According to ML-DD-r²SCANH with spin-orbit coupling, PbTaO2N (P31) has a predicted band gap of 2.95 eV.
According to ML-GW (G0W0@r²SCAN), Ir2Ba3O9 (Cm, monoclinic) has a predicted band gap of 1.83 eV.
According to ML-evGW0, Cd4Zn3Ba9S16 (R3m, rhombohedral) has a predicted band gap of 3.58 eV.
At the ML-HSE06 level, VAl2O4 (I-42d, tetragonal) shows a predicted band gap of 2.44 eV.
At the ML-HSE06 level, NpBi2Rb3S6 (C2/m, monoclinic) shows a predicted band gap of 2.22 eV.
At the ML-HSE06 level, Cs3Co2F9 (C2/c) shows a predicted band gap of 4.07 eV.
At the ML-HSE06 level, HfK2OSe2 (Cmc21, orthorhombic) shows a predicted band gap of 3.53 eV.
According to ML-G0W0 with spin-orbit coupling, Lu4Y6O15 (Pmn21, orthorhombic) has a predicted band gap of 5.45 eV.
According to ML-HSE06, Ti7Ca2O16 (R-3, rhombohedral) has a predicted band gap of 4.15 eV.
At the ML-HSE06 level, Bi4As2S3 (Pnma, orthorhombic) shows a predicted band gap of 0.78 eV.
According to ML-HSE06, Cd2Sr2Rb3Cs3Cl14 (P-1, triclinic) has a predicted band gap of 5.43 eV.
According to ML-HSE06, FeTaBaCO9 (P213, cubic) has a predicted band gap of 3.83 eV.
At the ML-HSE06 level, Li3CuOAl3Ge8N16 (P1, triclinic) shows a predicted band gap of 1.84 eV.
According to ML-HSE06, Ba2Sr2FePPt2 (Amm2, orthorhombic) has a predicted band gap of 0.00 eV.
According to ML-HSE06, AuIrY2B (P4/mmm, tetragonal) has a predicted band gap of 0.00 eV.
According to ML-HSE06, Rb2NaScSb2 (Ibam) has a predicted band gap of 1.75 eV.
According to ML-HSE06, Ca2MgZn3H12 (P2/m) has a predicted band gap of 4.09 eV.
At the ML-HSE06 level, Be3GaAuO5 (P1, triclinic) shows a predicted band gap of 2.34 eV.
At the ML-HSE06 level, Cu4MoO5 (C2/m) shows a predicted band gap of 1.45 eV.
According to ML-HSE06, Bi4Ca2SrBa5S2 (P-1, triclinic) has a predicted band gap of 1.27 eV.
At the ML-HSE06 level, ZnLiCl3 (Cmc21, orthorhombic) shows a predicted band gap of 5.97 eV.
According to an ML model of an optimally tuned hybrid with spin-orbit coupling, Be10Ge3Te16 (P-43n, cubic) has a predicted band gap of 1.20 eV.
At the ML-HSE06 level, CdHg2CaF8 (I-4m2, tetragonal) shows a predicted band gap of 4.02 eV.
According to ML-HSE06, FePdCuGa (F-43m) has a predicted band gap of 0.00 eV.